Estimates from a network trained on simulations (not calculations):

ML-r2SCAN predicts that AlAsCaGa<sub>3</sub>Mg<sub>2</sub>Zn (P3m1, No. 156) has a plasma frequency of 4.23 eV.
ML-r2SCAN gives CoNi5Ir6 (Amm2) a plasma frequency of 3.98 eV.
ML-r2SCAN predicts that V6FeSn (Pm-3) has a plasma frequency of 2.47 eV.
ML-r2SCAN predicts that La<sub>2</sub>Ni<sub>2</sub>Zn (P4/mbm, No. 127) has a plasma frequency of 3.52 eV.
ML-r2SCAN gives HfY3N (P31m) a plasma frequency of 1.80 eV.
ML-r2SCAN gives Rh<sub>5</sub>W<sub>4</sub>Zn (P4/mmm, No. 123) a plasma frequency of 6.43 eV.
ML-r2SCAN gives Mo<sub>4</sub>Nb<sub>5</sub>Rh (P3m1, No. 156) a plasma frequency of 4.70 eV.
ML-r2SCAN+rVV10 predicts that Al<sub>4</sub>Br<sub>23</sub>Tb<sub>16</sub> (C2/m, No. 12) has a plasma frequency of 1.02 eV.
ML-r2SCAN gives La<sub>5</sub>N<sub>7</sub>Sc<sub>7</sub>Tl<sub>2</sub> (P1, No. 1) a plasma frequency of 1.87 eV.
ML-r2SCAN gives Au<sub>2</sub>InPt<sub>2</sub>RhZr<sub>3</sub> (Amm2, No. 38) a plasma frequency of 3.05 eV.
ML-r2SCAN predicts that Sr6RhAu2 (P21/c) has a plasma frequency of 1.93 eV.
ML-r2SCAN predicts that Hf<sub>2</sub>N<sub>4</sub>NbSc (P2/m, No. 10) has a plasma energy in r2SCAN of 6.35 eV.
ML-r2SCAN predicts that B<sub>9</sub>Mn<sub>2</sub>ReSiTi<sub>3</sub> (Immm, No. 71) has a plasma frequency of 2.88 eV.
ML-r2SCAN gives In<sub>2</sub>OPu<sub>6</sub> (Fm-3m, No. 225) a plasma frequency of 1.54 eV.
ML-r2SCAN gives Ba3ScZn2 (P4/mmm) a plasma frequency of 2.83 eV.
ML-r2SCAN gives Ga<sub>3</sub>Pt<sub>14</sub>Sc<sub>16</sub>Sn<sub>3</sub>Zn<sub>21</sub> (P-3m1, No. 164) a plasma frequency of 2.70 eV.